{"formula": "P-3m1 CaZn2As2(0001) on Pnma YCuS2(001), fit 2", "xc": "ML-r2SCAN+rVV10 with HSE06 band edges", "barrier height for electrons going from YCuS2 to CaZn2As2 [eV]": 0.27}
{"formula": "film of lithium fluoride (100) [Fm-3m] on strontium nitride iodide (0001) [R-3m]", "xc": "ML-r2SCAN+rVV10 with HSE06 band edges", "barrier height for electrons going from Sr2NI to LiF [eV]": 5.52}
{"formula": "film of silicon carbide (111)B [F-43m] on beryllium oxide (0001)A [P6_3mc]", "xc": "ML-r2SCAN+rVV10 with HSE06 band edges", "barrier height for electrons going from BeO to SiC [eV]": -3.63}
{"formula": "film of copper cadmium tin sulfide (001) [I-42m] on RbLaO2 (10-14) [R-3m]", "xc": "ML-r2SCAN+rVV10 with HSE06 band edges", "barrier height for electrons going from RbLaO2 to Cu2CdSnS4 [eV]": -2.92}
{"formula": "film of lead zirconate (001) [Pbam] on boron arsenide (111)B [F-43m]", "xc": "ML-r2SCAN+rVV10 with HSE06 band edges", "barrier height for electrons going from BAs to PbZrO3 [eV]": -0.74}
{"formula": "film of CaMg2Sb2 (10-11) [P-3m1] on molybdenum diselenide (0001) [P6_3/mmc], lattice match 2", "xc": "ML-r2SCAN+rVV10 with HSE06 band edges", "barrier height for electrons going from MoSe2 to CaMg2Sb2 [eV]": 0.98}
{"formula": "film of MgBe2N2 (0001) [P-3m1] on Ba3As14 (010) [P2_1/c]", "xc": "ML-r2SCAN+rVV10 with HSE06 band edges", "barrier height for electrons going from Ba3As14 to MgBe2N2 [eV]": 3.62}
{"formula": "Fm-3m NaCl(100) on I-42d CuBS2(101)", "xc": "ML-r2SCAN+rVV10 with HSE06 band edges", "barrier height for electrons going from CuBS2 to NaCl [eV]": 0.92}